Surrogate-model predictions:

compound  symmetry  method  result
SrRhOsO6  P312, trigonal  ML-r2SCANh  ε_∞ 7.90
potassium hexabromoselenate  Fm-3m, cubic  ML-hybrid DFT (HSE06)  ε_∞ 4.39
Be8Zn7HgTe16  I-42m  ML-HSEsol  ε_∞ 7.34
BaAl2GeS6  P1, triclinic  ML-DFT (r2SCAN)  optical dielectric constant calculated with r2SCAN 4.84
SrInTi4N7  Pbcn  ML-DFT (r2SCAN)  optical dielectric constant calculated with r2SCAN 8.7
Rb6HgSe4  P63mc, hexagonal  ML-r2SCAN and r2SCAN+rVV10  ε_∞ 3.92
CrSi4O11  P1  ML-hybrid DFT (HSE06)  ε_∞ 2.49
Cs3Zn2F7  I4/mmm  ML-DFT (r2SCAN)  optical dielectric constant calculated with r2SCAN 2.46